cubic Ca₁₂InZn₆ (Im3̄)
functional: ML-r2SCAN
ρ·λ: 32 ×10⁻¹⁶ Ω m²

Sc6Cu2Ga (Immm)
functional: ML-r2SCAN
ρ·λ: 35 ×10⁻¹⁶ Ω m²

monoclinic Sc₃CoGe₂As₃P (P2/m)
functional: ML-r2SCAN
ρ·λ: 27 ×10⁻¹⁶ Ω m²

orthorhombic Mg₂Pd₂Sn (Immm)
functional: ML-r2SCAN
ρ·λ: 12 ×10⁻¹⁶ Ω m²

tetragonal TaPt₉La₂ (P4/mmm)
functional: ML-r2SCAN
ρ·λ: 29 ×10⁻¹⁶ Ω m²

orthorhombic Ca₂Au₄Al₃ (Cmce)
functional: ML-r2SCAN
ρ·λ: 18 ×10⁻¹⁶ Ω m²

NbCr2C2 (P63/mmc)
functional: ML-r2SCAN
ρ·λ: 21 ×10⁻¹⁶ Ω m²

rhombohedral Mg₁₂CrRh₃Se₁₆ (R3̄m)
functional: ML-r2SCAN
ρ·λ: 85 ×10⁻¹⁶ Ω m²

MgAg3Fe2 (P4/mmm)
functional: ML-r2SCAN
ρ·λ: 11 ×10⁻¹⁶ Ω m²

rhombohedral Al₃Cr₃Ga₄Fe₄Rh₃ (R3̄m)
functional: ML-r2SCAN
ρ·λ: 32 ×10⁻¹⁶ Ω m²

monoclinic Rh₆Ag₅ (C2/m)
functional: ML-r2SCAN
ρ·λ: 12 ×10⁻¹⁶ Ω m²

Cu2PtSn6 (P4mm)
functional: ML-r2SCAN
ρ·λ: 15 ×10⁻¹⁶ Ω m²

tetragonal Y₄As₃S (I4/mmm)
functional: ML-r2SCAN
ρ·λ: 27 ×10⁻¹⁶ Ω m²

orthorhombic MoNiIr (Imm2)
functional: ML-r2SCAN
ρ·λ: 8 ×10⁻¹⁶ Ω m²

cubic V₄P₃ (I4̄3d)
functional: ML-r2SCAN
ρ·λ: 20 ×10⁻¹⁶ Ω m²

monoclinic Ti₃HfSc₂O₆ (C2/m)
functional: ML-r2SCAN
ρ·λ: 42 ×10⁻¹⁶ Ω m²